Estimated by a model fitted to DFT

Within ML-r2SCAN+rVV10, Pnma BeAl2O4(101) on Pm-3m K3OI(100) is found to have a work of interfacial separation of 1.94 J m-2.

P6/mmm ZrB2(0001) on Fm-3m TaC(100) was studied in ML-r2SCAN+rVV10, where its work of interfacial separation equals 3.79 J m-2.

P42/mnm RuO2(110) on I4/mcm Zr2Ni(110) was studied in ML-r2SCAN+rVV10, where its work of interfacial separation equals 5.63 J m-2.

Within ML-r2SCAN+rVV10, hexagonal Hf(0001)/C40 TaGe2(10-10) is found to have a work of interfacial separation of 3.69 J m-2.